Machine-learning estimates, not calculations

compound	symmetry	system	theory	remark	result
cubic CaF2	-	complex of interstitial Cl and a Mg-on-Ca substitution	surrogate HSE	shallow levels aren't counted	transition level above valence band (+2/+1) 0.81 eV
rutile SnO2	No. 136	complex of interstitial H and interstitial Cu	ML-predicted HSE	shallow levels aren't counted	transition level above valence band (+3/+2) 1.09 eV